Surrogate-model predictions

Crystal, Functional, Interfacial work of separation [J/m²]
sodium iodide (100) on top of YCuS2(100), ML-estimated r2SCAN+rVV10, 0.29
Pa-3 RuTe2(100) on Pm-3m Na3OCl(110), ML-estimated r2SCAN+rVV10, 0.56